Estimated by a model fitted to DFT

monoclinic HfO2, Nb on Hf's site next to W on Hf's site
functional: estimated HSE06
remark: shallow levels aren't counted
distance of the +2/+1 level below the conduction band: 2.39 eV